Surrogate-model predictions for possibly hypothetical materials:

AgMg(110) bonded to spinel-structured MgGa2O4(001) was studied in ML-r2SCAN+rVV10 (remark: this method failed a lab check), where its reversible work per unit area to separate the interface into two free surfaces equals 0.95 J/m².
The (121) face of Ca2Ir3Ga5 (space group Ibam) was studied in ML-r2SCAN, where its workfunction equals 3.81 eV.
Ba6Cr11O32 (space group P21) was studied in ML-r2SCAN+U, where its E_form equals -2.40 eV atom⁻¹.
The neutral point defect V_Ag in AgCs2PO4 (space group Pmn21) (Ag-rich limit) was studied in ML-r2SCAN, where its formation enthalpy equals 0.89 eV.
Bi vacancy in Bi4Pu3O12 (space group P1) (in the growth that favours it most) was studied in ML-r2SCAN with HSE06 band edges (remark: further charges may be stable), where its ΔH_f (E_F = E_VBM + E_g/2) equals 1.30 eV.
bilayer ZrBr2 was studied in ML-r2SCAN+rVV10 (remark: this method failed a lab check), where its energy per unit area required to separate the layers equals 0.250 J/m².
Zr4Sc11N17 (space group Pm-3m) was studied in ML-r2SCAN, where its shear modulus equals 146 GPa.
FeMoPPbN4 (space group P63/mmc) was studied in ML-r2SCAN, where its plasma energy equals 2.34 eV.
The point defect V_Si in ZnAlSiP3 (space group Cm) (growth conditions giving the lowest defect formation energy) was studied in ML-r2SCAN+rVV10 with HSE06 band edges (remark: further charges may be stable), where its ΔH_f (E_F = E_VBM + E_g/2) equals 2.62 eV.
Within ML-r2SCAN, the neutral point defect V_In in SrIn2AsP (space group P63mc) (In-rich limit) is found to have a formation enthalpy of 2.42 eV.
Within ML-HSE06, the point defect N_O in Lu3B5O12 (space group Pmna) (remark: further charges may be stable) is found to have a (0/-) level relative to the valence band maximum of 2.11 eV.
SrMnAsF (space group P4/nmm) (evaluated at temperature T = 300 K) was studied in ML-r2SCAN, where its phonon thermal conductivity of the isotopically pure crystal equals 6.7 W/m·K.
Within ML-r2SCAN, Y2Ir3Ge5 (space group Ibam) is found to have a plasma energy of 2.50 eV.
Within ML-r2SCAN, Tl9GaTi3S12 (space group P1) is found to have an ε_elec from r2SCAN of 6.86.
Rb2LiNbTe4 (space group Fddd) was studied in ML-r2SCAN+rVV10, where its CBM effective mass equals 1.19 mₑ.
Within ML-r2SCAN, Sb deposited on a-Al2O3, with 4.5 O/nm² at the interface (remark: a learned potential made the glass; this method failed a lab check) is found to have a gate electrode EWF of 5.05 eV.
Within ML-r2SCAN+rVV10 with HSE06 band edges, Pnma SrZnO2(100) deposited on I41/a CaMoO4(001) is found to have an E_v(SrZnO2) - E_v(CaMoO4) of 2.36 eV.
K2RhH2F8 (space group P21/c) was studied in ML-HSE06, where its high-frequency dielectric constant ε_∞ equals 2.10.
Within ML-r2SCAN, Mn3ZnCr3Si (space group P1) is found to have an estimated electronic band gap of 0.00 eV.
Within an ML model of the study of a defect (r2SCAN, against HSE06's band edges), the point defect Li_i in C6H13N3O2S (space group P-1) (remark: further charges may be stable) is found to have a defect formation energy for a midgap Fermi level, minimized over the allowed atomic chemical potentials of 1.36 eV.
Within ML-r2SCAN, K4Tb(P3O9)2I·3H2O (space group P63/m) is found to have a CBM effective mass of 0.69 mₑ.
a F-43m SiC(110)/P-43m Cu3TaS4(110) stack was studied in ML-r2SCAN+rVV10 (remark: this method failed a lab check), where its work per unit area to separate the interface into two free surfaces equals 1.38 J/m².
Within ML-HSE06, C7H6FNO (space group P21/c) is found to have an estimated electronic band gap of 4.29 eV.
Within ML-r2SCAN, Cs3TeO3F3 (space group R3) is found to have a CBM effective mass of 0.73 mₑ.
the In0.3125Al0.6875As0.3125P0.6875/GaAsP (56.25% P) heterojunction, strained to Al0.5Ga0.5As (001) was studied in ML-HSE06+SOC (remark: this method failed a lab check), where its E_v(In0.3125Al0.6875As0.3125P0.6875) - E_v(GaAs0.4375P0.5625) equals -0.50 eV.
Within ML-r2SCAN, Li3NSeO3 (space group P-6m2) (evaluated at temperature T = 300 K) is found to have a phonon thermal conductivity of the isotopically pure crystal of 10.5 W/m·K.
Within ML-r2SCAN, the (013) face of V5AlAu2 (space group Immm) is found to have an E_surf of 2.00 J/m².
Within ML-r2SCAN+rVV10, a P42/nmc HfO2(001)/Pnnm InS(010) stack, lattice match 2 (remark: this method failed a lab check) is found to have a work per unit area to separate the interface into two free surfaces of 1.15 J/m².
Within ML-r2SCAN+U, MgMnO3 (space group R-3) (remark: without LO-TO splitting) is found to have a highest optical phonon frequency at Γ of 686 cm^-1.
Within ML-r2SCAN with HSE06 band edges, the point defect Mn_Al in Gd2Al2SiCO2 (space group R-3m) (growth conditions giving the lowest defect formation energy) (remark: further charges may be stable) is found to have a ΔH_f (E_F = E_VBM + E_g/2) of 1.09 eV.
Within ML-r2SCAN+rVV10, ordered KRbTe0.2Se0.8 (space group Cm) is found to have a hole mass of 5.3 mₑ.
Within ML-HSE06, the point defect V_Cl in C15Cl13F (space group Cc) (remark: further charges may be stable) is found to have a (0/-) level relative to the valence band maximum of 3.25 eV.